Properties predicted by machine learning for known or invented materials (not first-principles results)

Task: estimate the ML-r²SCAN+rVV10 result for the interface between Bi(0001) and Sr-terminated SrHfO3(101) (remark: this method failed a lab check).
Answer: interfacial work of separation 0.4 J m⁻²

Task: estimate the ML-r²SCAN+rVV10 result for Bi(0001) on Si3N4(10−10) (α-silicon nitride structure) (remark: this method failed a lab check).
Answer: interfacial work of separation 0.6 J m⁻²

Task: estimate the ML-r²SCAN+rVV10 result for the interface between Pt3Sn(111) and AlF3(10−10) (remark: this method failed a lab check).
Answer: interfacial work of separation 0.2 J m⁻²

Q: What does ML-r²SCAN+rVV10 give for the interface between Cu(001) and TiSi(210) (remark: this method failed a lab check)?
A: The interfacial work of separation is 3.0 J m⁻².

Q: What does ML-r²SCAN+rVV10 give for the interface between Pt(111) and MoSi2(101) (remark: this method failed a lab check)?
A: The interfacial work of separation is 4.5 J m⁻².

Q: What does ML-r²SCAN+rVV10 give for the interface between Hf(0001) and B2O3(01−11) (remark: this method failed a lab check)?
A: The interfacial work of separation is 1.3 J m⁻².

Q: What does ML-r²SCAN+rVV10 give for RuAl(110) on SiC(110) (zinc blende structure) (remark: this method failed a lab check)?
A: The interfacial work of separation is 3.6 J m⁻².

Q: What does ML-r²SCAN+rVV10 give for V(110) on Li3PO4(110) (lithiophosphate structure) (remark: this method failed a lab check)?
A: The interfacial work of separation is 0.8 J m⁻².